a-Mg13Te26Se61 / ML-r2SCAN+D3 (remark: a learned potential made the glass) / predicted gap without tail states 1.2 eV
Rb2CuAsO4 (space group No. 11), Cl substitutional on O (ClO) / ML-HSE06 hybrid DFT (remark: further charges may be stable) / transition level above valence band (+1/0) 1.3 eV
P63/mmc NiSb(10-10)/Fm-3m GeTe(100) interface / ML-r2SCAN+rVV10 with HSE06 band edges (remark: this method failed a lab check) / electron barrier 0.5 eV
Ti2Nb4BiSb2 (space group P21/m), Nb and Sb on each other's sites, charge: 0 / ML-r2SCAN meta-GGA / energy to exchange two nearby atoms 1.8 eV